amorphous In47S13Se40 was studied in ML-r²SCAN with HSE06's shift (remark: a learned potential made the glass; this method failed a lab check), where its estimated band gap energy by the Tauc method equals 0.95 eV.
Within ML-r²SCAN with HSE06's shift, tantalum aluminum oxide glass (Ta0.57Al0.43O2.07) (remark: a learned potential made the glass; this method failed a lab check) is found to have an estimated band gap energy by the Tauc method of 4.87 eV.
aluminum silicon gallium oxide glass (Al0.61Si0.23Ga0.16O1.615) was studied in ML-r²SCAN with HSE06's shift (remark: a learned potential made the glass; this method failed a lab check), where its estimated band gap energy by the Tauc method equals 5.04 eV.
Si25.6Mg17.8O32.3N24.4 glass was studied in ML-r²SCAN with HSE06's shift (remark: a learned potential made the glass; this method failed a lab check), where its estimated band gap energy by the Tauc method equals 4.96 eV.
Within ML-r²SCAN with HSE06's shift, amorphous Y78Hf16Ti6 oxide (remark: a learned potential made the glass; this method failed a lab check) is found to have an estimated band gap energy by the Tauc method of 4.74 eV.
Within ML-r²SCAN with HSE06's shift, aluminum sodium silicon oxide glass (Al0.74Na0.15Si0.11O1.405) (remark: a learned potential made the glass; this method failed a lab check) is found to have an estimated band gap energy by the Tauc method of 5.53 eV.
Within ML-r²SCAN with HSE06's shift, Se-Ge-Si-S glass (19 at.% Ge, 18 at.% Si and 15 at.% S, balance Se) (remark: a learned potential made the glass; this method failed a lab check) is found to have an estimated band gap energy by the Tauc method of 1.85 eV.
Within ML-r²SCAN with HSE06's shift, titanium lanthanum oxide glass (Ti0.74La0.26O1.87) (remark: a learned potential made the glass; this method failed a lab check) is found to have an estimated band gap energy by the Tauc method of 4.23 eV.
Within ML-r²SCAN with HSE06's shift, aluminum indium tantalum oxide glass (Al0.7In0.19Ta0.11O1.61) (remark: a learned potential made the glass; this method failed a lab check) is found to have an estimated band gap energy by the Tauc method of 4.52 eV.
Ge-Sn-Te glass (35 at.% Sn and 28 at.% Te, balance Ge) was studied in ML-r²SCAN with HSE06's shift (remark: a learned potential made the glass; this method failed a lab check), where its estimated band gap energy by the Tauc method equals 0.27 eV.
Al-Nb-O glass (cation ratio Al:Nb = 89:11) was studied in ML-r²SCAN with HSE06's shift (remark: a learned potential made the glass; this method failed a lab check), where its estimated band gap energy by the Tauc method equals 4.50 eV.
Within ML-r²SCAN with HSE06's shift, Se-Sb-Al-S glass (21 at.% Sb, 19 at.% Al and 5 at.% S, balance Se) (remark: a learned potential made the glass; this method failed a lab check) is found to have an estimated band gap energy by the Tauc method of 1.71 eV.